an ML model of the study of adsorption in HSE06 (starting from r2SCAN+rVV10's structures) predicts that a (1 0 2)-oriented chalcopyrite LiAlTe2 surface has an adsorption energy of CO by HSE06 of -0.39 eV. ML-RPBE gives the (010) surface of PaCo5H2 (Cmmm) an adsorption energy of H by RPBE of -0.30 eV. an ML model of the study of adsorption in HSE06 (starting from r2SCAN+rVV10's structures) predicts that a (2 1 1)-oriented Zn23Dy6 surface (Fm-3m, cubic) has an adsorption energy of S by HSE06 of -3.03 eV. ML-RPBE predicts that a (10-12)-oriented HfPdCuAl surface (P-6m2, hexagonal) has an adsorption energy of NH2 by RPBE of -1.16 eV. ML-RPBE gives a (0 0 1)-oriented Hf2NiC surface (I-4m2, tetragonal) an adsorption energy of C by RPBE of 1.27 eV. ML-RPBE gives a (10-17)-oriented CaAg4Zn2Al surface (R-3m, rhombohedral) an adsorption energy of O by RPBE of -1.13 eV. ML-r2SCAN gives a (1 1 2)-oriented PdGe3 surface (Pnma, orthorhombic) an adsorption energy of OOH by r2SCAN of 3.14 eV. ML-RPBE gives a (1 1 0)-oriented Hg2CdTe2S surface (Imm2, orthorhombic) an adsorption energy of O by RPBE of 2.03 eV. ML-RPBE predicts that the (10-11) surface of NiSbPO6 (P-31m) has an adsorption energy of H by RPBE of -0.33 eV. ML-RPBE predicts that a (1 1 0)-oriented CoW2Re surface (F-43m, cubic) has an adsorption energy of CO by RPBE of -1.93 eV. an ML model of the study of adsorption in HSE06+D4 (starting from r2SCAN's structures) predicts that a (01-12)-oriented YCe2CN2 surface (P-3m1, trigonal) has an adsorption energy of HCOO by HSE06+D4 of -3.02 eV. ML-RPBE gives the (001) surface of Ni2SnSb (P21/m) an adsorption energy of O by RPBE of 1.13 eV. ML-RPBE predicts that a (2 2 1)-oriented MgGaBiAsRh surface (Cmmm, orthorhombic) has an adsorption energy of CO by RPBE of -1.01 eV. ML-RPBE gives a (1 0 3)-oriented TbNi2GeP surface (I4mm, tetragonal) an adsorption energy of CH3 by RPBE of 0.88 eV. ML-RPBE predicts that a (2 0 1)-oriented Sc3NbN4 surface (Cmmm, orthorhombic) has an adsorption energy of C by RPBE of 3.69 eV. ML-BEEF-vdW, on RPBE's structures predicts that a (1 1 0)-oriented Cu4AgAu surface (F-43m, cubic) has an adsorption energy of S by BEEF-vdW of -1.36 eV. ML-r2SCAN gives the (0001) surface of Mn2InC (P63/mmc) an adsorption energy of H by r2SCAN of -0.92 eV. ML-r2SCAN predicts that a (1 0 0)-oriented ZrAgAuZn surface (F-43m, cubic) has an adsorption energy of CO by r2SCAN of -1.89 eV. ML-RPBE gives a (10-11)-oriented BaAl22Au14 surface (P-31m, trigonal) an adsorption energy of H by RPBE of -0.20 eV. ML-r2SCAN predicts that a (1 1 2)-oriented BaNi2P8 surface (I4/mmm, tetragonal) has an adsorption energy of CO by r2SCAN of -0.98 eV. an ML model of the study of adsorption in HSE06 (starting from r2SCAN's structures) predicts that a (0 0 1)-oriented BaIrZn3 surface (I4mm, tetragonal) has an adsorption energy of Cl by HSE06 of -2.27 eV. an ML model of the study of adsorption in HSE06 (starting from r2SCAN's structures) predicts that a (0001)-oriented Y8SnGe2AsS4 surface (R-3m, rhombohedral) has an adsorption energy of O by HSE06 of -2.23 eV. an ML model of the study of adsorption in HSE06 (starting from r2SCAN+rVV10's structures) gives the (112) surface of Ni2GeO4 (I41/amd) an adsorption energy of CO by HSE06 of -0.86 eV. an ML model of the study of adsorption in HSE06 (starting from r2SCAN's structures) gives a (1 0 0)-oriented ZnSc2O4 surface (Pnma, orthorhombic) an adsorption energy of S by HSE06 of 0.86 eV. an ML model of the study of adsorption in HSE06 (starting from r2SCAN's structures) gives the (010) surface of HfNb2Fe (Cmcm) an adsorption energy of CO by HSE06 of -2.92 eV. ML-RPBE predicts that a (10-14)-oriented Fe24Ge13Rh2 surface (P-3m1, trigonal) has an adsorption energy of N by RPBE of -0.38 eV. ML-RPBE predicts that the (31-1) surface of Y2Zn3Ga2 (C2/m) has an adsorption energy of H by RPBE of -0.32 eV. ML-RPBE predicts that the (170) surface of Rh3Pt4In8P6 (P2/m) has an adsorption energy of N by RPBE of 0.81 eV. ML-BEEF-vdW, on RPBE's structures gives a (1 3 0)-oriented V3ZnB3 surface (Cmcm, orthorhombic) an adsorption energy of CO by BEEF-vdW of -1.95 eV. an ML model of the study of adsorption in HSE06 (starting from r2SCAN's structures) predicts that a (1 1 2)-oriented Mg2SeO surface (P-4m2, tetragonal) has an adsorption energy of CO by HSE06 of -0.51 eV. an ML model of the study of adsorption in HSE06+D4 (starting from r2SCAN's structures) predicts that a (0 0 1)-oriented CuZn2 surface (C2/m, monoclinic) has an adsorption energy of Cl by HSE06+D4 of -1.00 eV. an ML model of the study of adsorption in HSE06+D4 (starting from r2SCAN+rVV10's structures) predicts that the (10-1) surface of ZnV2O6 (C2/m) has an adsorption energy of O by HSE06+D4 of 3.65 eV.